## In₀.₂₅Ga₀.₇₅As₀.₁₈₇₅Sb₀.₈₁₂₅–In₀.₂₅Al₀.₇₅As₀.₄₃₇₅Sb₀.₅₆₂₅ heterointerface, (001) orientation, at the in-plane lattice constant of InAs
ML-HSE06 with spin–orbit coupling results
remark: this method failed a lab check
hole barrier from the first layer into the second: 0.50 eV

## InₓGa₁₋ₓP (x = 0.3125)–In₀.₁₂₅Al₀.₀₆₂₅Ga₀.₈₁₂₅As₀.₁₈₇₅P₀.₈₁₂₅ heterointerface, (001) orientation, at the in-plane lattice constant of GaAs
ML-HSE06 with spin–orbit coupling results
remark: this method failed a lab check
hole barrier from the first layer into the second: -0.10 eV

## AlSb–AlₓGa₁₋ₓSb (x = 0.4375) heterointerface, (110) orientation, at the in-plane lattice constant of InAs
ML-HSE06 with spin–orbit coupling results
remark: this method failed a lab check
hole barrier from the first layer into the second: -0.25 eV

## InₓGa₁₋ₓN (x = 0.125)–CdₓZn₁₋ₓO (x = 0.1875) heterointerface, (101̄0) orientation, at the in-plane lattice constant of CdO
ML-HSE06 with spin–orbit coupling results
remark: this method failed a lab check
hole barrier from the first layer into the second: 0.08 eV